Machine-learning estimates, not calculations

ML-estimated r2SCAN+rVV10 run on Pm-3m NbIr3(111) on P63/mmc Pm(0001) finished: separation work = 3.86 J/m^2
ML-estimated r2SCAN+rVV10 run on P21/c MoO2(10-1) on P-3m1 SrMg2Bi2(0001) (remark: this method failed a lab check: work of separation) finished: separation work = 1.09 J/m^2
ML-estimated r2SCAN+rVV10 run on Immm Nb3B4(101) on P42/mnm SnO2(100) (remark: this method failed a lab check: work of separation) finished: separation work = 3.3 J/m^2
ML-estimated r2SCAN+rVV10 run on YB2(10-11) [P6/mmm] with an AuSn4(010) [Ccce] overlayer finished: separation work = 1.86 J/m^2
ML-estimated r2SCAN+rVV10 run on Ti(0001) deposited on NiSi(111) (remark: this method has passed no lab check, and failed one on pairs that react) finished: ideal work of separation (W_sep) = 4.61 J/m^2
ML-estimated r2SCAN+rVV10 run on P63/mmc Zr(10-11) on P-3m1 TiTe2(0001) finished: separation work = 2.02 J/m^2
ML-estimated r2SCAN+rVV10 run on Bi2O2S(110) [Pnnm] with a TiGe2(111) [Fddd] overlayer (remark: this method failed a lab check: work of separation) finished: separation work = 0.62 J/m^2
ML-estimated r2SCAN+rVV10 run on MgTi2O5(001) [Cmcm] with a CuAl2(101) [I4/mcm] overlayer (remark: this method failed a lab check: work of separation) finished: separation work = 1.43 J/m^2
ML-estimated r2SCAN+rVV10 run on TiSe(10-10) [P63/mmc] with a Mo5Si3(100) [I4/mcm] overlayer finished: separation work = 2.38 J/m^2
ML-estimated r2SCAN+rVV10 run on TiSi2(010) [Fddd] with a Na(100) [Im-3m] overlayer finished: separation work = 1.24 J/m^2
ML-estimated r2SCAN+rVV10 run on F-43m AlAs(110) on Fdd2 Sr3As4(110) finished: separation work = 0.85 J/m^2
ML-estimated r2SCAN+rVV10 run on Fm-3m Co2MnSi(111) on P6322 Ni3N(0001) finished: separation work = 4.17 J/m^2
ML-estimated r2SCAN+rVV10 run on Al3Sc(111) deposited on TiC(001) (remark: this method has passed no lab check, and failed one on pairs that react) finished: ideal work of separation (W_sep) = 2.26 J/m^2
ML-estimated r2SCAN+rVV10 run on P63/mmc Hf(0001) on Pm-3m LaMg(110) finished: separation work = 2.48 J/m^2
ML-estimated r2SCAN+rVV10 run on P63/mmc Cr2AlC(0001) on Pnma Ni2Ge(100) finished: separation work = 4.14 J/m^2
ML-estimated r2SCAN+rVV10 run on W(110) on Ta-ended Ta2N(10−11) (ε-Fe2N structure) (remark: this method has passed no lab check, and failed one on pairs that react) finished: ideal work of separation (W_sep) = 5.07 J/m^2